Rough figures, taken from calculations and perturbed at random

Calculations on F on O's site next to Ge on La's site in hexagonal La2O3 (space group P-3m1) with approximate HSE06 yield a complex binding energy, F_O(+1) + Ge_La(+1) → F_O–Ge_La(+2) of 0.35 eV.
Calculations on diffusing Ti interstitials in the 0 charge state in C (diamond-cubic) with approximate r2SCAN yield an energy barrier for diffusion (excluding formation) (in all three dimensions) of 1.21 eV.
Calculations on interstitial Li beside Au substituting for Si in silicon with approximate HSE06 yield a binding energy (positive if they attract) (Fermi level at mid-gap) of 0.74 eV.
With approximate HSE06, we obtain for Ca on Al's site next to Mg on Al's site in wurtzite AlN (space group P63mc) a charge-conserving binding energy for Ca_Al(0) + Mg_Al(0) → Ca_Al–Mg_Al(0) of 0.84 eV.
Calculations on Al on Zn's site next to Li on Zn's site in zinc-blende ZnSe with approximate HSE06 yield a binding energy (positive if they attract) (between neutral defects) of 2.53 eV.
Calculations on Al on Si's site next to Si on Hf's site in hafnon, HfSiO4 with approximate HSE06 (remark: Al_Si–Si_Hf can rearrange into a lower defect) yield a complex binding energy for total charge -1 of 0.58 eV.
Calculations on the +2 state of Sn_int in Si3N4 (space group P63/m) (β-phase) with approximate HSE06 yield a migration barrier (along [0 0 1]) of 0.32 eV.
Calculations on the Ge_Si-O_C pair in 4H-SiC with approximate HSE06 yield a E_B (neutral) of 0.19 eV.
With approximate HSE06, we obtain for the nearest-neighbour configuration of W at a site normally held by Hf and Mg on the Hf sublattice in Hf0.5Zr0.5O2 in hafnia's polar orthorhombic form, with Hf and Zr in alternate (001) planes a +1/0 thermodynamic level (from VBM) of 0.83 eV.
With approximate HSE06, we obtain for Al occupying one Sc site with the N_O substitutional defect as its nearest neighbour in bixbyite Sc2O3 a ε(0/-1) referenced to the valence band edge of 2.81 eV.
Calculations on Sr on Hf's site next to interstitial H in polar orthorhombic HfO2 with approximate HSE06 (remark: the host may rearrange around Sr_Hf–H_i(+2); the host may rearrange around Sr_Hf–H_i(+1)) yield a +2/+1 level relative to the VBM of 0.44 eV.
Calculations on a Mg_Ga substitution paired with Mg substituting for Ga in zinc-blende GaP with approximate HSE06 yield a E_B (neutral) of 0.12 eV.